Q: What does ML-r2SCAN meta-GGA give for monoclinic KNaMgSiTe$_4$ (No. 9)?
A: The mean lattice thermal conductivity with one isotope of each element at 300 K by the Boltzmann equation in r2SCAN is 0.38 W/(m K).

Task: estimate the ML-r2SCAN meta-GGA result for monoclinic Ba$_2$FeWO$_6$ (No. 12) (at 300 K).
Answer: isotopically pure lattice thermal conductivity 3.21 W/(m K)

Q: What does ML-r2SCAN+rVV10 give for BaCdSbH (R-3) (at 300 K)?
A: The isotopically pure lattice thermal conductivity is 2.59 W/(m K).

Q: What does ML-r2SCAN meta-GGA give for monoclinic Cu$_2$CdSnSe$_2$S$_2$ (No. 5) (at 300 K)?
A: The isotopically pure lattice thermal conductivity is 4.4 W/(m K).